# Machine-learning estimates for materials that may not exist (not calculations)

[ML-r²SCAN] CCuNi (space group R-3m): lowest energy among non-FM spin configurations, referenced to FM = -2 meV per magnetic atom
[ML-r²SCAN] Fe7Ni8Sb8V (space group F-43m): lowest energy among non-FM spin configurations, referenced to FM = 20 meV per magnetic atom
[ML-r²SCAN] F2Fe3Tl5 (space group P4/mnc): lowest energy among non-FM spin configurations, referenced to FM = -14 meV per magnetic atom
[ML-r2SCAN+U] BaCoLaNbO6 (space group P1): lowest energy among non-FM spin configurations, referenced to FM = -5 meV per magnetic atom